Surrogate-model predictions

| crystal | theory | work of separation [J/m^2] |
|---|---|---|
| P21 HfZrO4(001) [ferroelectric hafnia (100)] on I-42d SiO2(001) | estimated r2SCAN+rVV10 | 3.1 |
| Sb2Se3 (101) on a PbClF (001) substrate | estimated r2SCAN+rVV10 | 0.2 |